Approximate values from a learned model for materials that may not exist:

compound & symmetry & functional & max. thickness-shear k² [%] \\
\hline
Mg4 S1 Te3 & R3m & ML-r²SCAN+rVV10 and r²SCAN & 3 \\
Al2 N2 O3 Si1 Sr1 & P2$_{1}$2$_{1}$2$_{1}$ & ML-r2SCAN & 1 \\
Mg4 Se1 Te3 & R3m & ML-r²SCAN+rVV10 and r²SCAN & 2 \\
Ge1 Sb4 Sn1 Zn2 & I$\bar{4}$ & ML-r2SCAN & 0 \\
rubidium arsenate (Rb$_{3}$AsO$_{4}$) & P6$_{3}$ & ML-r2SCAN & 2 \\
Ag2Bi2Te3S & C2 & ML-r²SCAN+rVV10 and r²SCAN & 10 \\
Mo1 O8 Si1 Y2 & I$\bar{4}$ & ML-r2SCAN & 36 \\
Mg1 Mn1 Mo2 O6 & R3 & ML-r²SCAN+U and HSE06 & 1 \\